Task: estimate the ML-r2SCAN+rVV10 result for tetragonal TaO2(100) grown on orthorhombic SrSn(010).
Answer: shortest nearest-neighbour distance across the interface 2.4 Å

Task: estimate the ML-r2SCAN+rVV10 result for cubic YbHg(110) grown on tetragonal InGaP2(001) [zincblende (100)].
Answer: shortest nearest-neighbour distance across the interface 2.7 Å

Task: estimate the ML-r2SCAN+rVV10 result for tetragonal Cu2CdSiTe4(001) grown on orthorhombic SrHfO3(010).
Answer: shortest nearest-neighbour distance across the interface 1.9 Å

Q: What does ML-r2SCAN+rVV10 give for hexagonal Ti(10-10) grown on orthorhombic Cu2GeTe3(101)?
A: The shortest nearest-neighbour distance across the interface is 2.5 Å.

Task: estimate the ML-r2SCAN+rVV10 result for cubic CdS(110) grown on rhombohedral KLaTe2(10-14).
Answer: shortest nearest-neighbour distance across the interface 2.8 Å

Q: What does ML-r2SCAN+rVV10 give for rhombohedral LiPb(01-12) grown on half-Heusler LiZnN(110)?
A: The shortest nearest-neighbour distance across the interface is 1.9 Å.

Q: What does ML-r2SCAN+rVV10 give for rhombohedral CaCO3(10-14) grown on SiGa3(110) [Imma], coincidence cell 2?
A: The shortest nearest-neighbour distance across the interface is 1.9 Å.

Q: What does ML-r2SCAN+rVV10 give for hexagonal Sr(0001) grown on tetragonal MnPd(110)?
A: The shortest nearest-neighbour distance across the interface is 2.9 Å.

Task: estimate the ML-r2SCAN+rVV10 result for P-3m1 CaMg2Sb2(0001) on I41/a HfGeO4(001), fit 2.
Answer: shortest nearest-neighbour distance across the interface 2.0 Å

Task: estimate the ML-r2SCAN+rVV10 result for cubic HfO2(110) grown on orthorhombic HfGeTe4(010).
Answer: shortest nearest-neighbour distance across the interface 2.7 Å

Q: What does ML-r2SCAN+rVV10 give for orthorhombic ScSi(001) grown on cubic TaC(100)?
A: The shortest nearest-neighbour distance across the interface is 2.1 Å.

Task: estimate the ML-r2SCAN+rVV10 result for orthorhombic CrB(010) grown on rhombohedral Sr2NI(10-14).
Answer: shortest nearest-neighbour distance across the interface 1.9 Å

Q: What does ML-r2SCAN+rVV10 give for hexagonal MoN(10-11) grown on tetragonal FeGa3(001), coincidence cell 2?
A: The shortest nearest-neighbour distance across the interface is 2.0 Å.

Q: What does ML-r2SCAN+rVV10 give for M'-GdTaO4(001) grown on orthorhombic SnS(100)?
A: The shortest nearest-neighbour distance across the interface is 2.7 Å.

Q: What does ML-r2SCAN+rVV10 give for cubic Cu3TaSe4(100) grown on cubic BaO(100)?
A: The shortest nearest-neighbour distance across the interface is 1.9 Å.

Q: What does ML-r2SCAN+rVV10 give for α-GaGeTe(0001) grown on rhombohedral Ga2O3(01-12), coincidence cell 2?
A: The shortest nearest-neighbour distance across the interface is 3.1 Å.

Q: What does ML-r2SCAN+rVV10 give for I41/amd WB(001) on Pnma LaInO3(110), fit 2?
A: The shortest nearest-neighbour distance across the interface is 1.7 Å.

Task: estimate the ML-r2SCAN+rVV10 result for monoclinic In6S7(100) grown on cubic SrZrO3(100).
Answer: shortest nearest-neighbour distance across the interface 2.2 Å

Task: estimate the ML-r2SCAN+rVV10 result for cubic ThN(111) grown on trigonal Cs2PtC2(10-10).
Answer: shortest nearest-neighbour distance across the interface 3.2 Å

Task: estimate the ML-r2SCAN+rVV10 result for C2/m CoGe(001) on Fm-3m NdTe(100).
Answer: shortest nearest-neighbour distance across the interface 2.5 Å

Task: estimate the ML-r2SCAN+rVV10 result for F-43m ZnSe(110) on Pm-3m CsBr(110).
Answer: shortest nearest-neighbour distance across the interface 2.7 Å

Q: What does ML-r2SCAN+rVV10 give for tetragonal Nb3Si2(110) grown on tetragonal CdZnTe2(100) [zincblende (110)], coincidence cell 2?
A: The shortest nearest-neighbour distance across the interface is 2.6 Å.

Task: estimate the ML-r2SCAN+rVV10 result for Fm-3m Al(110) on C2/c Pd5B2(100).
Answer: shortest nearest-neighbour distance across the interface 2.4 Å

Task: estimate the ML-r2SCAN+rVV10 result for Pm-3m ZrRh3(100) on P-3m1 SnS2(0001).
Answer: shortest nearest-neighbour distance across the interface 2.2 Å